# Machine-learning estimates for real and hypothetical materials

Calculations on a C_N center in Mg3 N4 Si1 Sr1 (I4₁/a) (in the growth that favours it most) with ML-r2SCAN with HSE06 band edges (remark: further charges may be stable) yield a defect formation enthalpy with the Fermi energy at midgap of 1.52 eV.
With ML-DFT (r2SCAN), we obtain for Cs4 Hg1 In2 Si20 (P4₂/mmc) (temperature: 300) a direction-averaged phonon thermal conductivity of the isotopically pure crystal at 300 K from the Boltzmann transport equation with r2SCAN of 4.4 W/(m K).